Properties predicted by machine learning for known or invented materials

single-layer antimony telluride in contact with arsenic(0001) by ML-r2SCAN+rVV10 => unrelaxed work of separation 0.29 J/m²
In0.625Al0.375As0.9375Sb0.0625/In0.625Al0.375As0.5625Sb0.4375, (001) orientation, at the in-plane lattice constant of InAs0.25P0.75 by ML-HSE06 + spin-orbit coupling (remark: this method failed a lab check) => electron barrier from the first layer into the second 0.26 eV
Zn2PN3(100)/lanthanum lutetium oxide (111) interface by ML-r2SCAN+rVV10 (remark: this method failed a lab check) => work of separation 1.71 J/m²
Ga(010) on HfO2(210) (polar orthorhombic hafnia structure) by ML-r2SCAN+rVV10 with HSE06 band edges => electron barrier 2.37 eV
amorphous Zn37In27Co26Sn10 oxide by ML-DFT (r2SCAN) (remark: a learned potential made the glass) => static dielectric constant 14.7
In2O3–Li2O–B2O3–SiO2 glass (76 mol% In2O3, 8.7 mol% Li2O, 7.7 mol% B2O3, 7.7 mol% SiO2) by ML-r2SCAN+rVV10 (remark: a learned potential made the glass) => Young's modulus 101 GPa
single-layer h-BN in contact with niobium(110) by ML-r2SCAN+rVV10 => unrelaxed work of separation 1.01 J/m²
La5MnV3Fe2Rh4 (space group Imm2) by ML-r2SCAN, quasi-harmonic to first order => mean linear thermal expansion at 300 K by r2SCAN 10.0 10⁻⁶/K
crystalline TaWN2 on amorphous HfO2 with 7 O/nm² between them by ML-DFT (r2SCAN) (remark: a learned potential made the glass; this method failed a lab check) => effective work function 5.06 eV
LiErZrGaPo4 (space group P21/m) by ML-hybrid DFT (HSE06) (remark: 4f levels left out) => estimated band gap 0.00 eV
F-43m ZnS(110) on P42/mnm MgTa2O6(100) by ML-r2SCAN+rVV10 (remark: this method failed a lab check) => work of separation 0.57 J/m²
Ca3NiGe3 (space group C2/m) by ML-DFT (r2SCAN) => bulk modulus 60 GPa
ZnxCd1−xSe (x = 0.25)/InxAl1−xSb (x = 0.1875), (001) orientation, at the in-plane lattice constant of InP by ML-HSE06 + spin-orbit coupling (remark: this method failed a lab check) => electron barrier from the first layer into the second 0.87 eV
SrNiF6 (space group R-3m), Nd atom occupying a Sr lattice site (Nd(Sr)), growth conditions most conducive to defect formation by ML-r2SCAN with HSE06 band edges (remark: further charges may be stable) => formation energy with Fermi level in mid gap 0.03 eV
Si3Ni6Ag8SnPt2 (space group F-43m) by ML-DFT (r2SCAN) => plasma frequency 4.43 eV
Mg2As2O7 (space group C2) by ML-DFT (r2SCAN) => hole mass 4.5 m_e
Imma BaAg2(011) on P63/mmc SrIn2P2(0001) by ML-r2SCAN+rVV10 (remark: this method failed a lab check) => work of separation 1.50 J/m²
BeAl6Cd2O12 (space group P42/mnm) by ML-DFT (r2SCAN) => electronic permittivity 3.34
a-Al2O3–AlGa interface, interfacial oxygen 4.5 nm⁻² by ML-DFT (r2SCAN) (remark: a learned potential made the glass; this method failed a lab check) => effective work function 3.89 eV
Rb3Y2InO6 (space group C2/m) by ML-DFT (r2SCAN) => static dielectric constant 13.0
Ni61C39 glass (at.%, 1.972 g/cm3) by ML-r2SCAN+rVV10 (remark: a learned potential made the glass) => Young's modulus 137 GPa
K3HSe2O8 (space group C2/c), (2 0 1) face, from the bulk band edges by ML-hybrid DFT (HSE06) => ionization energy 7.83 eV
Ag8Te8Mo7WO48 (space group R3) by ML-DFT (r2SCAN) => electron effective mass 4.2 electron masses
Y2CrAgC (space group P4/mmm) by ML-DFT (r2SCAN) => plasma frequency 3.17 eV